The (20-1) surface of Pr2NiZn in C2/m was studied in ML-RPBE, where its ΔE_Cl (RPBE) equals -2.58 eV. Within ML-DFT (r2SCAN), the (001) surface of Sc₄Al₈SiGe₃ in C2/m is found to have a r²SCAN adsorption energy of CO of -0.94 eV. The (130) surface of TiRh₆Co₅ in Cmmm was studied in ML-DFT (r2SCAN), where its r²SCAN adsorption energy of NH₃ equals -1.12 eV. Within ML-RPBE, the (103) surface of Ru₂ThGe₂ in I4/mmm is found to have a ΔE_O (RPBE) of -1.07 eV. The (01-12) surface of Ba3HgNb2O9 in P-3m1 was studied in ML-RPBE, where its ΔE_H (RPBE) equals -0.11 eV. Within ML-RPBE, the (101) surface of MoSn₂ in Pnma is found to have a CO adsorption energy (RPBE) of -1.53 eV. The (101) surface of PdAu in P4/mmm was studied in ML-RPBE, where its ΔE_C (RPBE) equals 3.03 eV. The (112) surface of Ni₂Cu₂Si₃Sn in P4̄m2 was studied in ML-DFT (r2SCAN), where its r2SCAN-calculated hydrogen adsorption energy ΔE_H equals -0.39 eV. Within an ML model of the study of adsorption in HSE06+D4 (starting from r2SCAN's structures), the (110) surface of Li2Au3 in P4132 is found to have an energy of adsorption of CO from the D4-corrected HSE06 hybrid functional of -0.72 eV. Within ML-RPBE, the (10-14) surface of TbAl3Ge3 in R-3 is found to have an OH adsorption energy (RPBE) of -0.89 eV. The (10-12) surface of Lu3Ge in P63/mmc was studied in ML-DFT (r2SCAN), where its r2SCAN-calculated hydrogen adsorption energy ΔE_H equals -1.15 eV. Within ML-RPBE, the (001) surface of Mg₂Sn₃IrO₁₀ in Pm is found to have a CH₃ adsorption energy (RPBE) of 0.33 eV. The (0001) surface of ClZn8Rh19 in P3m1 was studied in an ML model of the study of adsorption in HSE06+D4 (starting from r2SCAN's structures), where its energy of adsorption of OH from the D4-corrected HSE06 hybrid functional equals 0.53 eV. The (100) surface of BiGdO₃ in Pnma was studied in ML-DFT (r2SCAN), where its r²SCAN adsorption energy of CO equals -0.54 eV. The (111) surface of LaRh₂Si₂ in Fddd was studied in an ML model of the study of adsorption in HSE06 (starting from r2SCAN's structures), where its HSE06 adsorption energy of Cl equals -2.15 eV. The (110) surface of MgBi₂Te₄ in I4̄ was studied in an ML model of the study of adsorption in HSE06 (starting from r2SCAN+rVV10's structures), where its adsorption energy E_ads of CO calculated with the HSE06 hybrid functional equals -0.28 eV. Within an ML model of the study of adsorption in HSE06 (starting from r2SCAN's structures), the (10-1) surface of Na3RhO4 in P2/c is found to have an adsorption energy E_ads of NH₃ calculated with the HSE06 hybrid functional of -0.89 eV. The (001) surface of YGaMoO6 in P21/c was studied in an ML model of the study of adsorption in HSE06 (starting from r2SCAN's structures), where its adsorption energy E_ads of OH calculated with the HSE06 hybrid functional equals 1.89 eV. The (110) surface of La₅Pd₂O₁₂ in C2/m was studied in an ML model of the study of adsorption in HSE06+D4 (starting from r2SCAN+rVV10's structures), where its E_ads(S) from HSE06+D4 equals -0.45 eV. Within ML-DFT (r2SCAN), the (100) surface of Ag₂Au₈Ge in P4/mmm is found to have a r2SCAN-calculated hydrogen adsorption energy ΔE_H of 0.08 eV. The (110) surface of BaAg₄Al₂ in I4/mmm was studied in ML-DFT (r2SCAN), where its r2SCAN-calculated nitrogen adsorption energy ΔE_N equals -0.56 eV. Within ML-DFT (r2SCAN), the (101̄7) surface of TiGe in R3̄m is found to have a r2SCAN-calculated hydrogen adsorption energy ΔE_H of -0.20 eV. Within ML-RPBE, the (101̄1) surface of Zr₃P in P6₃22 is found to have a ΔE_C (RPBE) of 0.61 eV. Within ML-BEEF-vdW, on RPBE's structures, the (201̄) surface of PdAg₂ in C2/m is found to have an adsorption energy ΔE_ads of CO calculated with the BEEF-vdW functional of -1.12 eV.